Estimates for ideal, clean interfaces

1. orthorhombic RuSb$_{2}$(010) grown on orthorhombic Ba$_{2}$ZnAs$_{2}$(110): ML-predicted r²SCAN+rVV10 work of separation 0.72 J/m²
2. orthorhombic CoB(210) grown on cubic YPt$_{2}$(110): ML-predicted r²SCAN+rVV10 work of separation 3.41 J/m²
3. P63/mmc NiSb(10-10) on I-4 Zr3Te(101): ML-predicted r²SCAN+rVV10 work of separation 2.4 J/m²
4. C2/m Ni3Sn4(001) on P-3m1 Ti2O(01-11): ML-predicted r²SCAN+rVV10 work of separation 2.69 J/m²
5. tetragonal V$_{3}$B$_{2}$(110) grown on tetragonal CsN$_{3}$(110): ML-predicted r²SCAN+rVV10 (remark: this method failed a lab check: work of separation) work of separation 0.44 J/m²
6. tetragonal Hf$_{3}$Te$_{2}$(001) grown on cubic Ti$_{3}$InN(100): ML-predicted r²SCAN+rVV10 work of separation 1.14 J/m²
7. hexagonal Ru$_{2}$B$_{3}$(10-12) grown on cubic Ca(100): ML-predicted r²SCAN+rVV10 work of separation 2.79 J/m²
8. cubic CsF(100) grown on rhombohedral LiNbO$_{3}$(11-20): ML-predicted r²SCAN+rVV10 work of separation 0.61 J/m²
9. hexagonal Zr$_{5}$Ge$_{3}$(10-10) grown on hexagonal ZrB$_{2}$(10-11): ML-predicted r²SCAN+rVV10 work of separation 3.92 J/m²
10. cubic KCl(110) grown on TiO$_{2}$(110) [P4$_{2}$/mnm]: ML-predicted r²SCAN+rVV10 work of separation 0.6 J/m²
11. Pd(111) on HfGeO4(001) (scheelite structure): ML-predicted r²SCAN+rVV10 (remark: this method failed a lab check: a work of adhesion's change between two substrates) work of separation 1.08 J/m²
12. cubic Cr$_{3}$Si(110) grown on cubic InAs(110): ML-predicted r²SCAN+rVV10 (remark: this method failed a lab check: work of separation) work of separation 3.48 J/m²
13. cubic HfRu(110) grown on cubic Rb$_{3}$AuO(110): ML-predicted r²SCAN+rVV10 (remark: this method failed a lab check: work of separation) work of separation 1.54 J/m²
14. hexagonal Ta$_{2}$AlC(0001) grown on cubic Nb(110): ML-predicted r²SCAN+rVV10 work of separation 5.5 J/m²
15. interface between Y(0001) and SrF$_{2}$(111): ML-predicted r²SCAN+rVV10 (remark: this method failed a lab check: a work of adhesion's change between two substrates) work of separation 0.68 J/m²
16. monoclinic InNbO$_{4}$(110) grown on tetragonal BiOF(001): ML-predicted r²SCAN+rVV10 work of separation 0.93 J/m²
17. hexagonal Ni$_{3}$N(11-21) grown on hexagonal Ru(10-11): ML-predicted r²SCAN+rVV10 work of separation 5.2 J/m²
18. hexagonal Os(10-10) grown on hexagonal WC(10-11): ML-predicted r²SCAN+rVV10 work of separation 5.47 J/m²
19. interface between V(110) and Sr-terminated SrSnO$_{3}$(010): ML-predicted r²SCAN+rVV10 (remark: this method failed a lab check: a work of adhesion's change between two substrates) work of separation 1.56 J/m²
20. rhombohedral NiS(11-20) grown on cubic TbAs(100): ML-predicted r²SCAN+rVV10 work of separation 1.29 J/m²
21. rubidium hexachloroplatinate (100)/cubic germanium telluride (110) junction: ML-predicted r²SCAN+rVV10 work of separation 0.19 J/m²
22. I4/mcm Hf2Si(211) on P63/mmc Mo2GaC(10-12): ML-predicted r²SCAN+rVV10 work of separation 3.58 J/m²
23. trigonal Ni$_{2}$In$_{3}$(01-11) grown on cubic Cu(100): ML-predicted r²SCAN+rVV10 work of separation 2.29 J/m²
24. interface between W(110) and Li$_{2}$O(110): ML-predicted r²SCAN+rVV10 (remark: this method failed a lab check: a work of adhesion's change between two substrates) work of separation 1.62 J/m²
25. tetragonal Cu$_{2}$ZnSnS$_{4}$(001) grown on cubic TlBr(100): ML-predicted r²SCAN+rVV10 work of separation 0.53 J/m²
26. orthorhombic Mo$_{2}$C(010) grown on cubic ZrRu(111): ML-predicted r²SCAN+rVV10 work of separation 4.64 J/m²
27. tetragonal Ta$_{2}$Si(112) grown on hexagonal AuSn(0001): ML-predicted r²SCAN+rVV10 work of separation 3.16 J/m²
28. rhombohedral BiI$_{3}$(0001) grown on tetragonal CaCrO$_{4}$(100): ML-predicted r²SCAN+rVV10 work of separation 0.25 J/m²
29. orthorhombic SiSe$_{2}$(010) grown on tetragonal AgAlSe$_{2}$(101): ML-predicted r²SCAN+rVV10 work of separation 0.33 J/m²
30. rhombohedral Ba$_{2}$BiSbO$_{6}$(01-12) grown on cubic BaZrO$_{3}$(100): ML-predicted r²SCAN+rVV10 work of separation 1.64 J/m²
31. rhombohedral Bi(01-12) grown on hexagonal WC(11-20): ML-predicted r²SCAN+rVV10 work of separation 2.28 J/m²
32. tetragonal PdHg(101) grown on orthorhombic Ni$_{2}$Si(100): ML-predicted r²SCAN+rVV10 work of separation 2.56 J/m²